(010) Sn4As3Se surface (space group Cmmm) / ML-RPBE / N adsorption energy (RPBE) 1.59 eV
RhNi4Al3 (space group R-3m), (01-18) surface / ML-RPBE / S adsorption energy (RPBE) -1.66 eV
KLaCu2As2S6 (space group Pmn21), (010) surface / ML-RPBE / adsorption energy of OH calculated with the RPBE functional 0.73 eV
ScNb3Se6 (space group P6322), (0001) surface / an ML model of the study of adsorption in HSE06 (starting from r2SCAN's structures) / energy of adsorption of CO from the Heyd–Scuseria–Ernzerhof (HSE06) functional -0.98 eV
(001) Pd5Be4Ge surface (space group P4/mmm) / ML-RPBE / H adsorption energy (RPBE) -0.04 eV
(101) Ta2Pt9Cu surface (space group P4/mmm) / ML-r²SCAN / Ead of H using r²SCAN -0.72 eV
(001) Sr2Ag(AsO4)2 surface (space group C2/m) / an ML model of the study of adsorption in HSE06+D4 (starting from r2SCAN's structures) / F* adsorption energy ΔE_ads (hybrid DFT, HSE06+D4) 1.44 eV
Al4Ir9Rh3 (space group Pm), (10-2) surface / ML-RPBE / H adsorption energy (RPBE) -0.53 eV